Predictions of a model fitted to DFT for materials that may not exist (not calculations).

ML-DFT (r2SCAN) run on Au7In3 in P-3c1, (10-10) surface finished: surface energy γ = 0.69 J/m^2
ML-r2SCAN+rVV10 with HSE06 band edges run on Cmcm NbB(010) on Pm-3m KZnF3(110) (remark: this method failed a lab check) finished: Schottky barrier to the conduction band = 1.65 eV
ML-r2SCAN with HSE06's shift run on amorphous aluminum silicon hafnium lanthanum oxynitride (Al₀.₆₄Si₀.₁₈Hf₀.₀₉La₀.₀₉O₁.₂₇₂N₀.₂₄₂) (remark: a learned potential made the glass; this method failed a lab check) finished: predicted Tauc gap = 5.26 eV
ML-hybrid DFT (HSE06) run on Be1 Mn1 P2 Sr1 in P3m1, No. 156 finished: predicted Eg = 1.27 eV